The numbers that follow are not calculations or measurements: all are machine-learned estimates of what the specified method would give. Some random noise has been added.

With exchange and correlation described by estimated r2SCAN, the dopant segregation energy for a single platinum interstitial at the Si(100) face beneath a layer of Cu<sub>2</sub>As (remark: an idealized interface) is -1.1 eV.
Modelling the W_i defect at the interface that Ge(111) forms with Mo<sub>2</sub>B (remark: an idealized interface) with estimated r2SCAN, one finds that the dopant segregation energy (positive if the dopant prefers the semiconductor interior to every interface site) is about -3.4 eV.
This section concerns the Cu(001)/ZrN(001) junction incorporating nitrogen at 1/2 monolayer coverage (remark: this method has passed no lab check, and failed one on pairs that react), whose relaxed separation work (lower of the values for leaving the impurity on the film or on the substrate) in estimated r2SCAN+rVV10 is 2.67 J/m².
For interstitial boron at the ZrH/Si(110) interface (remark: an idealized interface), the estimated r2SCAN dopant segregation energy (positive if the dopant prefers the semiconductor interior to every interface site) is about -4.01 eV.
The dopant segregation energy obtained with estimated r2SCAN for an interstitial iron atom where NiGe meets Si(111) (remark: an idealized interface) is -2.30 eV.
System: interstitial C paired with a Hf atom occupying a Ga lattice site in GaN; functional: estimated HSE06; pair binding energy (positive = bound) for neutral pair from neutral constituents: about 2.0 eV.
Checked the estimated r2SCAN+rVV10 relaxed interfacial work of separation for Ag(111) on MoB(110) with a sheet density of 2.7e14 titanium atoms per cm² trapped beneath the film (remark: this method has passed no lab check, and failed one on pairs that react) and got 2.28 J/m².
Result for Sc on Ge's site next to interstitial Mn in zinc-blende SiGe (F-43m, an ordered alloy), estimated HSE06 level, binding energy Eb (neutral pair from neutral constituents, > 0 is attractive): about 1.5 eV.
Estimated r2SCAN | the Au_i defect at the Si(100) face beneath a layer of Nb<sub>4</sub>N<sub>5</sub> (remark: an idealized interface) | segregation energy per atom (most stable interface position minus a position inside the semiconductor) | -1.25 eV
